Within ML-r²SCAN with HSE06 band edges, a substitutional K impurity at the Ba site (K_Ba) in BaY2Si2O7F2 [P-1] (remark: further charges may be stable) is found to have a transition level ε(−/0) measured from the VBM of 1.40 eV.
A substitutional C impurity at the Sb site (C_Sb) in Ba3La2Sb4 [P2_1/c] was studied in ML-HSE06 (remark: further charges may be stable), where its transition level ε(−/0) measured from the VBM equals 0.33 eV.
A substitutional Ni impurity at the Na site (Ni_Na) in Na2ZnInF8 [P2/m] was studied in ML-DD-RSH-CAM (remark: further charges may be stable), where its transition level ε(−/0) measured from the VBM equals 6.45 eV.
Within ML-HSE06, an As-site vacancy (V_As) in MgSnAs2 [I-42d] (remark: further charges may be stable) is found to have a transition level ε(−/0) measured from the VBM of 0.81 eV.